Estimates for ideal, clean interfaces

At the surrogate r2SCAN+rVV10 level, orthorhombic NiGe(001)/cubic Ir(111) shows a work of interfacial separation of 3.5 J/m2.
According to surrogate r2SCAN+rVV10, tetragonal Gd2BiO2(101)/cubic Li2Se(111) (remark: this method failed a lab check: work of separation) has a work of interfacial separation of 0.6 J/m2.
According to surrogate r2SCAN+rVV10, Pnma PdGe(101) on P-3m1 TiS2(0001) (remark: this method failed a lab check: work of separation) has a work of interfacial separation of 1 J/m2.
According to surrogate r2SCAN+rVV10, P4/mmm CoPt(001) on P6/mmm ScB2(11-20) has a work of interfacial separation of 4.3 J/m2.
At the surrogate r2SCAN+rVV10 level, cubic Th(111)/orthorhombic Cu3Ge(100) shows a work of interfacial separation of 2.7 J/m2.
According to surrogate r2SCAN+rVV10, I-42d AgInSe2(103) on P-3m1 MgO2H2(0001) has a work of interfacial separation of 0.2 J/m2.
At the surrogate r2SCAN+rVV10 level, orthorhombic BaZnF4(010)/rhombohedral RbSmS2(10-14) shows a work of interfacial separation of 0.6 J/m2.
According to surrogate r2SCAN+rVV10, Fm-3m Pt(111) on R-3m SnSb2Te4(0001) (remark: this method failed a lab check: work of separation) has a work of interfacial separation of 1.7 J/m2.